# Neural-network predictions (not simulated directly)

| Crystal | Symmetry | Functional | Percentage of solar radiation absorbed by an opaque slab [%] |
|---|---|---|---|
| TbZrSc6Mn2Nb5 | Immm | ML-r²SCAN | 39.0 |
| Ga2B6MoPd9Ru3 | P1 | ML-r²SCAN | 42.8 |
| Ca₅Sc₁₀Ag₆Pt₆ | No. 5 | ML-r²SCAN | 42.0 |
| Zn₆FeCo₂AgPd₂ | No. 187 | ML-r²SCAN | 34.4 |
| Ba₂₄SrPt₇O₄₅ | No. 1 | ML-r²SCAN | 83.4 |
| FePtGa4 | Cmcm | ML-r²SCAN | 39.6 |
| TiMn₃B₇Pt | No. 129 | ML-r²SCAN | 42.5 |
| Sr3Ni2N | C2/c | ML-r²SCAN | 55.1 |